In place of calculations or measurements, all entries below give a machine-learned model's estimate of what the named method would yield. Some random noise has been added.

Entry for the complex formed by interstitial manganese and interstitial platinum in cubic copper(I) oxide (Pn-3m): surrogate HSE06 binding energy (positive if they attract) (between neutral defects) = 2.7 eV.
The pair binding energy (energy released on pairing) for neutral defects that surrogate HSE06 assigns to the (Pd_i–Br_P) defect complex in zinc-blende gallium(III) phosphide is 0.50 eV.
For the association energy (neutral defects, energy cost of separating the pair) of the strontium-hydrogen pair (Sr_{Si}–Hᵢ) in zinc-blende SiGe (F4̄3m, an ordered alloy), surrogate HSE06 yields 2.06 eV.
The table lists the surrogate HSE06 binding energy of the added interstitial for a single Na interstitial added to a single Bi4V defect in diamond cubic Si (Fd-3m, no. 227) (remark: all defects neutral) as 0.9 eV.
For the interface between Ta(110) and β-gallia-structured Al₂O₃(100) containing S at a dose of 7.7e14 cm^-2 (remark: not checked against measurements), the impurity-modified work of separation at the surrogate r2SCAN level of theory is 0.2 J/m².
Using surrogate r2SCAN, we find that the relaxed film-substrate work of separation for the Ni(111)/SrMoO₄(001) junction incorporating F at a coverage of 1/2 ML (remark: not checked against measurements) is 0.4 J/m².
What does surrogate HSE06 give for the association energy (isolated defects minus complex) for neutral pair from neutral constituents of P_As-Cr_Al in AlAs (aluminum arsenide)? 0.6 eV.
For one C atom in place of a host Si atom at the buried interface of a-Al₂O₃-covered Si(001) (remark: an idealized interface; a learned potential made the glass), the surrogate r2SCAN segregation energy (final minus initial energy as the dopant leaves the semiconductor interior for the best interface site) is about -1.85 eV.
The surrogate HSE06 number for the binding energy E_b for neutral pair from neutral constituents (energy released on pairing) of a defect pair of magnesium at a substitutional site and an iron interstitial in Ge is about 1.87 eV.
